compound	space group	theory	result
Na5Pb3	I4/mcm	ML-r2SCAN	reflectance at 633 nm 56.0 %
Er12Re4C3N	P-43n	ML-r2SCAN+rVV10	DOS(E_F) 0.559 per eV per atom
As2CuSb	I-42d, tetragonal	ML-r2SCAN	formation energy per atom including spin-orbit coupling 0.02 eV per atom
AgScSe2	Pnma	ML-DD-r2SCANH with spin-orbit coupling	bandgap difference (lowest direct − fundamental, DD-r2SCANH) 0.192 eV